Compound, Symmetry, Method, Reflectivity at 633 nm [%]
Sn3AgRh4Sc2, P-4m2, ML-r2SCAN meta-GGA, 52.2
Cu16Te14Pd32S7, P-6m2, ML-r2SCAN meta-GGA, 52.3
Be5CuHf3, P3m1, ML-r2SCAN meta-GGA, 58.3
Sb5Ge4, P-1, ML-r2SCAN meta-GGA, 63.6
MgNi3GePd3S8, P4mm, ML-r2SCAN meta-GGA, 40.8
CoMn9Sn2, Fmm2, ML-r2SCAN meta-GGA, 52.1
ordered Cu3Ge0.75Si0.25, P4/mmm, ML-r2SCAN meta-GGA, 85.9
IrRhMn2, I4/mmm, ML-r2SCAN meta-GGA, 62.2